Machine-learning estimates, not calculations

- m-HfO2, Se replacing an O atom beside substitutional La on the Hf sublattice: ML-HSE06 energy gain upon La_Hf(-1) + Se_O(+2) → La_Hf–Se_O(+1) 1.01 eV